{"formula": "Ho(0001)/BaSnO₃(100) stack", "xc": "ML-r2SCAN+rVV10", "remark": "this method failed a lab check", "work per unit area to separate the interface into two free surfaces [J/m²]": 4.3}